Approximate values from a learned model for materials that may not exist (not calculations):

Crystal  Symmetry  Case  Functional  Remark  Result
InZn2LiS4  P3_1, trigonal  -  ML-r2SCAN  -  birefringence 0.017
HfCl4  P2/c  -  ML-r2SCAN+rVV10 shifted to the HSE06 gap  -  absorption threshold for vertical transitions at α = 10 μm⁻¹ 5.58 eV
Cd2Zn2PoSeS2  P1, triclinic  -  ML-r2SCAN+rVV10  -  speed of longitudinal sound waves 3.79 km s⁻¹
TiSnS6  C2/m  -  ML-r2SCAN+rVV10  -  crystal binding energy relative to isolated atoms 4.00 eV per atom
Ba3V2O2(PO4)4  P-1  -  ML-r2SCAN  -  wavenumber of the most intense infrared band 951 cm-1
MoGaO3  C2/c, monoclinic  -  ML-r2SCAN+U shifted to the HSE06 gap  -  refractive index in the long-wavelength limit 2.01
CrCuBaTe3  P2_1/m, monoclinic  at 300 K  ML-r2SCAN+rVV10  -  four-phonon share of heat-carrying phonon scattering in per cent 8.0
SnTc2Sc2O11  P-1, triclinic  -  ML-r2SCAN+rVV10 shifted to the HSE06 gap  -  refractive index in the long-wavelength limit 2.43
Ag5ZrBaCS7  P4bm, tetragonal  -  ML-r2SCAN  -  vib. free energy (50 K) 34.6 meV/atom
PdWNb2  Amm2, orthorhombic  -  ML-r2SCAN  -  mean ε2 over 800–2500 nm (interband only, no Drude term) 52.9
Ni3Y2Ge  Pmm2, orthorhombic  -  ML-r2SCAN  -  E_coh (SOC) 4.80 eV per atom
ordered CuSe0.75S0.25  Pm-3m, cubic  -  ML-r2SCAN  -  C12 75 GPa
Fe2Mg2LiN3  C2/c, monoclinic  -  ML-r2SCAN  -  saturation magnetic polarisation Js 0.001 T
ordered Sr1.5Ca4.5Zn3CoO16  P-1, triclinic  -  ML-r2SCAN+U  -  band-gap shift per unit pressure -10 meV/GPa
Mo6LaTe8  R-3, rhombohedral  -  ML-r2SCAN  -  αs (opaque sample) 59.1 %
Nb(110) [Im-3m]/Sb2S3(101) [Pnma] Schottky contact  -  -  ML-r2SCAN+rVV10 with HSE06 band edges  this method failed a lab check  ΦBp 0.88 eV